Machine-learning estimates, not calculations

ML-r²SCAN+rVV10 predicts that Pm-3m Cu3Au(110) on Fd-3m LaPt2(100) has a work of separation of 2.87 J/m².
ML-r²SCAN+rVV10 predicts that Fm-3m PtIn2(111) on I-42d MgGeP2(110) (remark: this method failed a lab check: work of separation) has a work of separation of 1.13 J/m².
ML-r²SCAN+rVV10 gives body-centered cubic Na (110)/β-Co (111) a work of separation of 1.51 J/m².
ML-r²SCAN+rVV10 gives tetragonal TaO₂ (100)/hexagonal C (0001) a work of separation of 0.43 J/m².
ML-r²SCAN+rVV10 predicts that Fd-3m Si(110) on Fm-3m RbCl(110) has a work of separation of 0.34 J/m².
ML-r²SCAN+rVV10 gives monoclinic BiSe₂ (100)/tetragonal Ba₂ZnN₂ (001) a work of separation of 1.06 J/m².
ML-r²SCAN+rVV10 predicts that orthorhombic Pd₃B (110)/tetragonal Ta₄N₅ (001) has a work of separation of 2.3 J/m².
ML-r²SCAN+rVV10 predicts that monoclinic NbAs₂ (20-1)/cubic CaO (100) (remark: this method failed a lab check: work of separation) has a work of separation of 0.67 J/m².
ML-r²SCAN+rVV10 predicts that R-3 La4Ti3O12(01-12) on Fm-3m Rb2S(111) has a work of separation of 0.98 J/m².
ML-r²SCAN+rVV10 predicts that marcasite-type NiSb₂ (010)/hexagonal YSF (0001) (remark: this method failed a lab check: work of separation) has a work of separation of 0.33 J/m².
ML-r²SCAN+rVV10 gives I4/mcm Mo2B(211) on Pm-3m CsPbCl3(100) (remark: this method failed a lab check: work of separation) a work of separation of 1.25 J/m².
ML-r²SCAN+rVV10 predicts that face-centered cubic Au (100)/MgCu2-type ScNi₂ (110) has a work of separation of 3.44 J/m².
ML-r²SCAN+rVV10 gives hexagonal Ta₂GaC (0001)/orthorhombic Y₃Ge₄ (001) a work of separation of 3.63 J/m².
ML-r²SCAN+rVV10 predicts that cubic MgAu (111)/MAX-phase V₂GaC (0001) has a work of separation of 3.27 J/m².
ML-r²SCAN+rVV10 predicts that Fd-3m C(110) on R-3 ZnPtF6(01-12) has a work of separation of 0.99 J/m².
ML-r²SCAN+rVV10 gives hexagonal Be (10-11)/cubic YPt₃ (100) a work of separation of 4.79 J/m².
ML-r²SCAN+rVV10 predicts that P-6m2 NbN(10-10) on Im-3m Na(100) has a work of separation of 1.27 J/m².
ML-r²SCAN+rVV10 gives chalcopyrite AgAlTe₂ (101)/cubic Na₂S (110) a work of separation of 0.56 J/m².
ML-r²SCAN+rVV10 predicts that orthorhombic TiSi (001)/B2 HoHg (110) has a work of separation of 2.33 J/m².
ML-r²SCAN+rVV10 predicts that Pnna SnWO4(010) on Fm-3m Ba2MgWO6(111) has a work of separation of 1.14 J/m².
ML-r²SCAN+rVV10 predicts that Fm-3m Al(100) on P42/mnm SnO2(110) (remark: this method failed a lab check: work of separation) has a work of separation of 2.01 J/m².
ML-r²SCAN+rVV10 predicts that monoclinic Nb₆C₅ (11-1)/hexagonal ZrB₂ (11-20) has a work of separation of 3.85 J/m².
ML-r²SCAN+rVV10 gives Fm-3m InTe(111) on P63/mmc PdTe(10-10) a work of separation of 0.88 J/m².
ML-r²SCAN+rVV10 predicts that Fm-3m Au(110) on P42/mnm V8N(100) has a work of separation of 3.9 J/m².